Estimated by a model fitted to DFT

| formula | functional | remark | W<sub>sep</sub> [J/m2] |
|---|---|---|---|
| Bi<sub>12</sub>SiO<sub>20</sub>(100) covered by Cs<sub>2</sub>ZrCl<sub>6</sub>(100) | ML-estimated r2SCAN+rVV10 | - | 0.33 |
| ZnO(11-20) covered by tetragonal ZrO<sub>2</sub>(100) | ML-estimated r2SCAN+rVV10 | - | 1.57 |
| P-421c Pd4Se(110) on P63/mmc Ta2GaC(0001) | ML-estimated r2SCAN+rVV10 | - | 5.06 |
| Hf<sub>2</sub>Ge(112) covered by Ta<sub>2</sub>GaC(0001) | ML-estimated r2SCAN+rVV10 | - | 4.45 |
| LaNi<sub>2</sub>(100) covered by LaCd(100) | ML-estimated r2SCAN+rVV10 | - | 2.27 |
| Y(0001) on LaGaO3(010) (orthorhombic perovskite structure) | ML-estimated r2SCAN+rVV10 | this method failed a lab check: a work of adhesion's change between two substrates | 3.86 |
| CuPd(110)/MoSi<sub>2</sub>(101) (molybdenum disilicide structure) interface | ML-estimated r2SCAN+rVV10 | this method has passed no lab check, and failed one on pairs that react | 3.94 |
| MgPd(100) covered by Cu<sub>3</sub>Au(111) | ML-estimated r2SCAN+rVV10 | - | 2.91 |